Estimated by a model fitted to DFT

Crystal & Theory & Remark & Work of separation W$_{sep}$ [J m⁻²] \\
\hline
SrTiO$_3$ (110) (Pm$\bar{3}$m) grown on Ga$_2$Se$_3$ (010) (Cc) & estimated r²SCAN+rVV10 & - & 1 \\
TiAl (110) (P4/mmm) grown on IrO$_2$ (110) (P4$_2$/mnm) & estimated r²SCAN+rVV10 & - & 4.6 \\
SiSe$_2$ (010) (Ibam) grown on InPS$_4$ (100) (I$\bar{4}$) & estimated r²SCAN+rVV10 & - & 0.2 \\
Mg$_2$Ge (111) (Fm$\bar{3}$m) grown on PbTe (111) (Fm$\bar{3}$m) & estimated r²SCAN+rVV10 & - & 0.8 \\
NiAl (110) (Pm$\bar{3}$m) grown on BaBiO$_3$ (111) (C2/m) & estimated r²SCAN+rVV10 & this method failed a lab check: work of separation & 2.9 \\
ZrTe$_2$ (0001) (P$\bar{3}$m1) grown on Ca$_2$Sn (100) (Pnma) & estimated r²SCAN+rVV10 & this method failed a lab check: work of separation & 1 \\
PdCoO$_2$ (01$\bar{1}$2) (R$\bar{3}$m) grown on CdTe (110) (F$\bar{4}$3m) & estimated r²SCAN+rVV10 & this method failed a lab check: work of separation & 0.6 \\
Pt$_2$Si (101) (I4/mmm) grown on Zr$_2$InN (0001) (P6$_3$/mmc) & estimated r²SCAN+rVV10 & - & 4.3 \\
Bi (0001) (R$\bar{3}$m) grown on TaIr$_3$ (100) (Pm$\bar{3}$m) & estimated r²SCAN+rVV10 & - & 2.6 \\
Ir (100) (Fm$\bar{3}$m) grown on TiAl$_3$ (101) (I4/mmm) & estimated r²SCAN+rVV10 & - & 5.2 \\
P-6m2 WC(10-10) on P63mc ZnO(11-20) & estimated r²SCAN+rVV10 & this method failed a lab check: work of separation & 1.4 \\
Na (110)/fluorite-structured PbF$_2$ (110) & estimated r²SCAN+rVV10 & this method failed a lab check: a work of adhesion's change between two substrates & 0.6 \\
Cu (100) (Fm$\bar{3}$m) grown on MoB$_2$ (10$\bar{1}$1) (R$\bar{3}$m) & estimated r²SCAN+rVV10 & - & 4 \\
Fm-3m LaMg3(111) on P212121 BeO2H2(101) & estimated r²SCAN+rVV10 & this method failed a lab check: work of separation & 0.7 \\
BeS (110) (F$\bar{4}$3m) grown on MgF$_2$ (100) (P4$_2$/mnm) & estimated r²SCAN+rVV10 & - & 0.4 \\
Pm-3m SmRh(100) on Fd-3m Bi2Ru2O7(110) & estimated r²SCAN+rVV10 & - & 4.4 \\